Estimates, from a fitted model

For each compound: ML-estimated volume per atom [Å³ per atom]; ML-estimated formation energy [eV/atom]; ML-estimated polycrystalline shear modulus [gigapascals]
Tm2Te2Se2O13 = 13.96 -1.87 30.7
BeBH5 = 8.93 -0.10 9.2
CeP4Ir4 = 16.09 -0.90 86
Ba4SbPO = 33.4 -1.66 21.5
Er3Ge4Pd4 = 18.10 -0.95 52
BeSF4 (#29) = 13.98 -2.45 9.3
Ba3Cd2Sb3.8As0.2 = 34.2 -0.86 21.5
manganese tin mercury telluride MnSnHg2Te4 (#70) = 31.2 -0.28 14.5
KSm(CO3)2 (Pmn21) = 13.10 -2.40 27.0
MnH7C5IO2 = 12.29 -0.40 7.4
CuIn0.58Al0.42S2 (I-42d) = 20.0 -0.79 29.5
YbMgAl6 = 18.94 -0.22 45.9
AgAsPtS2 = 18.92 -0.36 27.4
ZrSi2Ir2 (I4/mmm) = 15.04 -0.97 97
erbium strontium nickel oxide Er2SrNiO5 (#71) = 12.82 -3.13 78
TaFeGe0.75Pt0.25 = 14.27 -0.37 93